Estimates for ideal, clean interfaces

ML-estimated r2SCAN+rVV10 predicts that P-6m2 NbN(10-12) on P63mc CdBr2(0001) [4H polytype] (remark: this method failed a lab check: work of separation) has a work of separation of 1.04 J/m².
ML-estimated r2SCAN+rVV10 gives Im-3m V(110) on Pm-3m LaAlO3(110) (remark: this method failed a lab check: work of separation) a work of separation of 2.5 J/m².
ML-estimated r2SCAN+rVV10 gives I4/mcm W5Si3(100) on I4/mcm V5Si3(100) a work of separation of 5.9 J/m².
ML-estimated r2SCAN+rVV10 gives ThTe(110) deposited on MoO₃(100) (remark: this method failed a lab check: work of separation) a work of separation of 2.65 J/m².